Machine-learning estimates, not calculations

crystal	space group	case	theory	remark	result
SiC	P63mc	diffusing N interstitials with charge +1, 4H	ML-r2SCAN	-	hopping barrier for long-range diffusion 2.46 eV
wurtzite GaN	-	mobile interstitial Ni with charge +1	ML-predicted r2SCAN	-	activation energy for migration 0.83 eV
monoclinic ZrO2	-	complex of Cd on the Zr site and a Ti atom occupying a Zr site	ML-predicted HSE06	shallow levels aren't counted	ε(0/-1) − E_V 1.19 eV
InGaZnO4	P2/m	Br on O's site next to Re on In's site, an ordered alloy	surrogate HSE06	-	binding energy for Br_O(+1) + Re_In(+3) → Br_O–Re_In(+4) -1.07 eV
β-Si3N4	-	Br on N's site next to Zr on Si's site	estimated HSE06	-	binding energy with the Fermi level at mid-gap 0.5 eV
monoclinic HfO2	-	Al_Hf substitutional defect as a nearest neighbour of Be at an interstitial site	ML-predicted HSE06	shallow levels aren't counted	energy of the +2/+1 transition above the valence band top 0.16 eV
beta-Ga2O3	-	interstitial Li as a nearest neighbour of a single K interstitial	estimated HSE06	-	binding energy for all-neutral constituents -0.19 eV
α-quartz SiO2	-	complex of the F-on-O substitution and an interstitial O atom at nearest-neighbour separation	ML-HSE06	shallow levels aren't counted	(0/-1) level measured from the valence band maximum 2.4 eV
TiO2	-	Mo_int with charge +6, rutile	surrogate HSE06	-	diffusion barrier 1.3 eV
rhombohedral LaAlO3	-	interstitial Cu atom in the first coordination shell of P at a site normally held by O	surrogate HSE06	shallow levels aren't counted	charge transition level (+6/+5) below the conduction band minimum 4.26 eV
α-quartz GeO2	P3121	interstitial Ni directly beside In at a site normally held by Ge	surrogate HSE06	-	neutral-state association energy 2.83 eV
wurtzite ZnO	-	nearest-neighbour configuration of one Zn atom in an interstitial position and an interstitial H atom	ML-predicted HSE06	shallow levels aren't counted	+3/+1 level relative to the VBM 2.21 eV
bixbyite In2O3	-	single Ge atom replacing In in the first coordination shell of Cd at a site normally held by In	ML-HSE06	shallow levels aren't counted	transition level below conduction band (+1/0) 2.09 eV
zinc-blende GaAs	-	C_Ga-Mg_Ga pair	surrogate HSE06	-	association energy for C_Ga(+1) + Mg_Ga(-1) → C_Ga–Mg_Ga(0) 0.52 eV
tetragonal SrTiO3	I4/mcm	Al on Ti's site next to Ga on O's site	estimated HSE06	-	complex binding energy with E_F at mid-gap 0.96 eV
BeO	-	-2 state of Fe on Be moving with a neighbouring V_Be, wurtzite	surrogate r2SCAN	-	migration barrier 2.15 eV
θ-Al2O3	-	C_O-F_O complex	ML-HSE06	-	binding energy of the neutral pair 3.53 eV
MoS2	P63/mmc	Si migration by the interstitial mechanism, bulk 2H, charge -2	ML-estimated r2SCAN	-	activation energy for migration 1.11 eV
diamond cubic Si	Fd-3m	F on the Si sublattice in the first coordination shell of Te substituting for Si	ML-predicted HSE06	-	stabilization energy of the pair in F_Si(0) + Te_Si(+1) → F_Si–Te_Si(+1) 2.57 eV
ZnTe	-	C on Te moving with a neighbouring V_Te, q = 0, zinc-blende	estimated r2SCAN	-	long-range migration barrier 1.91 eV
zircon-type HfSiO4	-	complex of a single C atom replacing O and Zn occupying one Si site at nearest-neighbour separation	surrogate HSE06	shallow levels aren't counted	ε(-2/-4) above the valence band maximum 4.81 eV